Estimated by a model fitted to DFT

Formula & Space group & System & Method & Remark & Result \\
\hline
bulk 2H-S₂W & - & Se hopping between interstitial positions, neutral & ML-HSE06 & - & migration barrier 0.94 eV \\
2H-Se₂W & - & Li in an interstitial position neighboring Mg incorporated on the W sublattice & ML-predicted HSE06 & - & binding energy (positive = bound) for (Mg_W–Liᵢ)⁻¹ formed from Mg_W⁻² + Liᵢ⁺¹ 1.01 eV \\
cubic O₃Y₂ & - & F incorporated on the O sublattice neighboring C incorporated on the Y sublattice & ML-estimated HSE06 & - & binding energy (positive = bound) for (C_Y–F_O)⁺² formed from C_Y⁺¹ + F_O⁺¹ 0.67 eV \\
α-quartz GeO₂ & - & P hopping between interstitial positions, +1 charge state & estimated r²SCAN & - & migration barrier 1.36 eV \\
β-Ga₂O₃ & - & Se hopping between interstitial positions, neutral & ML-estimated r²SCAN & - & migration barrier 0.42 eV \\
rhombohedral LiO₃Ta & - & Mn hopping between interstitial positions, +3 charge state & ML-predicted r²SCAN & - & migration barrier 1.56 eV \\
4H-CSi & - & Mg incorporated on the Si sublattice neighboring B incorporated on the Si sublattice & ML-predicted HSE06 & - & binding energy (positive = bound) for neutral pair from neutral constituents 0.89 eV \\
monoclinic HfO2 & P21/c & C on O's site next to W on Hf's site & surrogate HSE06 & - & binding energy (positive = bound) for (C_O–W_Hf)⁻³ formed from C_O⁻² + W_Hf⁻¹ -0.04 eV \\
zinc-blende Si₀.₅Ge₀.₅ & - & P incorporated on the Ge sublattice neighboring Al incorporated on the Ge sublattice, chemically ordered alloy & estimated HSE06 & - & binding energy (positive = bound) for (Al_Ge–P_Ge)⁰ formed from Al_Ge⁻¹ + P_Ge⁺¹ 0.36 eV \\
ordered Hf₀.₅Zr₀.₅O₂ & Pc & Ge incorporated on the Hf sublattice neighboring Ba incorporated on the Zr sublattice, chemically ordered alloy & surrogate HSE06 & - & binding energy (positive = bound) for (Ba_Zr–Ge_Hf)⁺¹ formed from Ba_Zr⁺¹ + Ge_Hf⁰ 1.25 eV \\
rutile O₂Sn & P4₂/mnm & Y incorporated on the Sn sublattice neighboring Nb incorporated on the Sn sublattice & ML-HSE06 & shallow levels aren't counted & trap level Et − Ev (+1/0) 0.4 eV \\
cubic AsB & F4̄3m & Ni in an interstitial position neighboring H in an interstitial position & ML-predicted HSE06 & - & binding energy (positive = bound) for (Hᵢ–Niᵢ)⁺¹ formed from Hᵢ⁺¹ + Niᵢ⁰ 0.38 eV \\
rhombohedral AlLaO₃ & R3̄c & Ta incorporated on the La sublattice neighboring K incorporated on the La sublattice & estimated HSE06 & - & binding energy (positive = bound) for neutral pair from neutral constituents 8.31 eV \\
alpha-quartz O₂Si & P3₂21 & F in an interstitial position neighboring Re incorporated on the Si sublattice & surrogate HSE06 & shallow levels aren't counted & trap level Et − Ev (-1/-2) 7.28 eV \\
β-N₄Si₃ & - & migration of the C_N–V_N pair, neutral & surrogate r²SCAN & - & migration barrier 5.04 eV \\
AsGa & - & Nb incorporated on the Ga sublattice neighboring an As-on-Ga antisite & ML-estimated HSE06 & - & binding energy (positive = bound) for (As_Ga–Nb_Ga)⁰ formed from As_Ga⁰ + Nb_Ga⁰ 0.33 eV \\